The (Mg_Si + Si_Mg) defect complex in Cu2MgSiTe4 [Pmn21] (charge: 0) was studied in ML-r²SCAN+rVV10, where its formation energy of a pair of neighbouring anti-site defects equals 1.3 eV.

Within ML-r2SCAN, the (Fe_As + As_Fe) defect complex in Fe3As [P63/mmc] (charge: 0) is found to have a formation energy of a pair of neighbouring anti-site defects of 2.2 eV.

The (010) surface of ZrCoSn [Pnma] was studied in ML-r2SCAN, where its surface formation energy equals 1.6 J/m².

BeCu3SnPtSe3S3 [P4mm] was studied in ML-r²SCAN+rVV10, where its heat of formation equals -0.4 eV per atom.